Machine-learning estimates, not calculations

Pd(111) bonded to ReB2(11−20)
functional: estimated r2SCAN+rVV10
remark: this method has passed no lab check, and failed one on pairs that react
interfacial cleavage energy: 4.6 J m-2

cubic LaSe(100)/tetragonal W5Si3(100) junction
functional: estimated r2SCAN+rVV10
work of separation (WoS): 2 J m-2

hexagonal TaGe2(10-10)/cubic NiSi2(111) junction
functional: estimated r2SCAN+rVV10
work of separation (WoS): 2.43 J m-2

monoclinic ScTaO4(110)/tetragonal CuBS2(101) junction
functional: estimated r2SCAN+rVV10
work of separation (WoS): 0.83 J m-2

cubic CaF2(111)/orthorhombic BaCu4S3(010) junction
functional: estimated r2SCAN+rVV10
work of separation (WoS): 0.4 J m-2

tetragonal Pt3Ge(112)/tetragonal NbTe4(110) junction
functional: estimated r2SCAN+rVV10
work of separation (WoS): 1.5 J m-2

tetragonal HfH2(112)/orthorhombic AlGaN2(010) [wurtzite (10-10)] junction
functional: estimated r2SCAN+rVV10
remark: this method failed a lab check: work of separation
work of separation (WoS): 3.22 J m-2

I4/mmm TiH2(112) on Pnma CaZrO3(010)
functional: estimated r2SCAN+rVV10
remark: this method failed a lab check: work of separation
work of separation (WoS): 1.31 J m-2

P63/mmc Zr(10-10) on P42/mnm IrO2(101)
functional: estimated r2SCAN+rVV10
work of separation (WoS): 6.51 J m-2

cubic LaPd3(100)/tetragonal InGaAs2(001) [zincblende (100)] junction
functional: estimated r2SCAN+rVV10
remark: this method failed a lab check: work of separation
work of separation (WoS): 2 J m-2

cubic AlP(110)/monoclinic BiO2(100) junction
functional: estimated r2SCAN+rVV10
work of separation (WoS): 1.76 J m-2

TiSi2(111) (Fddd)/cubic YAg(100) junction
functional: estimated r2SCAN+rVV10
work of separation (WoS): 2.96 J m-2

orthorhombic Ti2Se(100)/cubic V(100) junction
functional: estimated r2SCAN+rVV10
work of separation (WoS): 3.57 J m-2

cubic Co2MnSi(111)/cubic TmTl(111) junction
functional: estimated r2SCAN+rVV10
work of separation (WoS): 3.25 J m-2

orthorhombic BaCu2Se2(100)/trigonal Li2CeP2(0001) junction
functional: estimated r2SCAN+rVV10
work of separation (WoS): 1.19 J m-2

tetragonal CoSn2(100)/rhombohedral Ti5Al2C3(0001) junction
functional: estimated r2SCAN+rVV10
work of separation (WoS): 3.05 J m-2